Machine-learning estimates, not calculations

P63/mmc Ti2AlN(0001) on C2/m MnPS3(001)
functional: estimated r2SCAN+rVV10
remark: this method failed a lab check: work of separation
work of separation: 3.4 J/m²

δ-Ni2Si(001)/orthorhombic Sr2SnS4(010) interface
functional: estimated r2SCAN+rVV10
remark: this method failed a lab check: work of separation
work of separation: 1.04 J/m²

cubic V3Si(110)/cubic MgAg(110) interface
functional: estimated r2SCAN+rVV10
work of separation: 2.76 J/m²

monoclinic Pd5B2(100)/cubic Pd3Sn(111) interface
functional: estimated r2SCAN+rVV10
work of separation: 2.87 J/m²

cubic SrHg(110)/cubic K2SiF6(111) interface
functional: estimated r2SCAN+rVV10
remark: this method failed a lab check: work of separation
work of separation: 0.29 J/m²

tetragonal TiAl(110)/cubic Rb2O(111) interface
functional: estimated r2SCAN+rVV10
remark: this method failed a lab check: work of separation
work of separation: 0.43 J/m²

orthorhombic AgCuS(010)/PbFCl-type LaSF(001) interface
functional: estimated r2SCAN+rVV10
work of separation: 0.67 J/m²

bcc V(100)/hexagonal Ru(0001) interface
functional: estimated r2SCAN+rVV10
work of separation: 5.21 J/m²

Fm-3m HfC(100) on I4/mcm Zr2Ni(101)
functional: estimated r2SCAN+rVV10
work of separation: 3.1 J/m²

interface between Sb(0001) and MnP-type IrSi(011)
functional: estimated r2SCAN+rVV10
remark: this method has passed no lab check, and failed one on pairs that react
work of separation: 0.97 J/m²

Ag(111) on Li2CO3(001) (zabuyelite structure)
functional: estimated r2SCAN+rVV10
remark: this method failed a lab check: a work of adhesion's change between two substrates
work of separation: 0.42 J/m²

bcc W(110)/C15 MgCu2(111) interface
functional: estimated r2SCAN+rVV10
work of separation: 4.01 J/m²

Fm-3m AcH2(110) on Pnma LaYO3(110)
functional: estimated r2SCAN+rVV10
remark: this method failed a lab check: work of separation
work of separation: 1.16 J/m²

bcc Mo(110)/hexagonal ScB2(0001) interface
functional: estimated r2SCAN+rVV10
work of separation: 6.09 J/m²

Fm-3m AgCl(100) on Pnma CaZrO3(001)
functional: estimated r2SCAN+rVV10
work of separation: 0.73 J/m²

fcc Cu(100)/tetragonal Hf3Te2(001) interface
functional: estimated r2SCAN+rVV10
work of separation: 1.06 J/m²